trigonal SiO2(10-10) with a PrH2(110) overlayer | ML-r2SCAN+rVV10 with HSE06 band edges (remark: this method failed a lab check; 4f levels left out) | electron barrier height 2.56 eV
Hf2NiPd (Cmmm) | ML-r2SCAN | predicted band gap Eg 0.00 eV
SrZr0.5Ti0.5O3/AgTa0.25Nb0.75O3 on SrTiO3(001) | an ML model of a dielectric-dependent hybrid + spin-orbit coupling (remark: this method failed a lab check) | valence band step from AgTa0.25Nb0.75O3 to SrZr0.5Ti0.5O3 -1.00 eV
Ho3Sn2O6Cl5 (C2/m) | ML-HSE06 (remark: 4f levels left out) | predicted band gap Eg 4.60 eV
amorphous phosphorus aluminum oxide (Al/(P+Al) = 0.14) | ML-r2SCAN with HSE06's shift (remark: a learned potential made the glass; this method failed a lab check) | predicted Tauc-plot optical bandgap 7.51 eV
monolayer GeSe on NiSi2(110) | ML-r2SCAN+rVV10 with HSE06 band edges (remark: this method failed a lab check) | electron barrier height 1.09 eV
junction between InGaSb (In fraction 0.3125) and In0.125Al0.875As0.1875Sb0.8125 on InAs(001) | ML-HSE06 + spin-orbit coupling (remark: this method failed a lab check) | valence band step from In0.125Al0.875As0.1875Sb0.8125 to In0.3125Ga0.6875Sb 0.59 eV
As2GaSb2 (C2/m), (1 0 -1) face | ML-r2SCAN+rVV10 | work function Φ 4.65 eV